# A fitted model's guesses for possibly hypothetical materials (not calculations)

Ca(001)/Ta-ended tungsten carbide-type TaN(10−12) by ML-r2SCAN+rVV10 (remark: this method failed a lab check) → interfacial work of separation 2.22 J/m2
K(110)/Y2O3(110) by ML-r2SCAN+rVV10 (remark: this method failed a lab check) → interfacial work of separation 0.48 J/m2
RuAl(110)/MoN(10−10) by ML-r2SCAN+rVV10 (remark: this method failed a lab check) → interfacial work of separation 3.23 J/m2
Cu(111) on NaTaO3(120) (orthorhombic perovskite structure) by ML-r2SCAN+rVV10 (remark: this method failed a lab check) → interfacial work of separation 0.65 J/m2
Ir(111)/Ta2Si(101) by ML-r2SCAN+rVV10 (remark: this method failed a lab check) → interfacial work of separation 5.41 J/m2
Nb(110)/CeO2(110) by ML-r2SCAN+rVV10 (remark: this method failed a lab check) → interfacial work of separation 2.65 J/m2
In(101)/TaN-ended Ta2N(11−21) by ML-r2SCAN+rVV10 (remark: this method failed a lab check) → interfacial work of separation 2.30 J/m2
Rh(001)/C-ended W2C(110) by ML-r2SCAN+rVV10 (remark: this method failed a lab check) → interfacial work of separation 4.30 J/m2